{"formula": "RbCuF4", "sg": "P21/c", "case": "at 300 K", "xc": "ML-r²SCAN", "median phonon group velocity (heat-carrying modes) [km/s]": 1.69}
{"formula": "Ca5MgTe6", "sg": "Fddd, #70", "case": "at a temperature of 300 K", "xc": "ML-r2SCAN+rVV10", "median phonon group velocity (heat-carrying modes) [km/s]": 2.10}
{"formula": "C12H6N2O2S2", "sg": "P21/c", "case": "at 300 K", "xc": "ML-r2SCAN+U", "median phonon group velocity (heat-carrying modes) [km/s]": 2.27}
{"formula": "FeIn7Li7S8Se7", "sg": "I212121, #24", "case": "at a temperature of 300 K", "xc": "ML-r²SCAN", "median phonon group velocity (heat-carrying modes) [km/s]": 1.99}
{"formula": "CoGaO6W", "sg": "P42nm, #102", "case": "at a temperature of 300 K", "xc": "ML-r2SCAN+U", "median phonon group velocity (heat-carrying modes) [km/s]": 3.55}
{"formula": "LiN2Na", "sg": "Pnma, #62", "case": "at a temperature of 300 K", "xc": "ML-r²SCAN", "median phonon group velocity (heat-carrying modes) [km/s]": 3.35}
{"formula": "RaCaZr2V2O12", "sg": "P-1", "case": "at 300 K", "xc": "ML-r2SCAN+U", "median phonon group velocity (heat-carrying modes) [km/s]": 2.07}
{"formula": "Co2CrKSe3", "sg": "P-42m, #111", "case": "at a temperature of 300 K", "xc": "ML-r2SCAN+rVV10", "median phonon group velocity (heat-carrying modes) [km/s]": 1.75}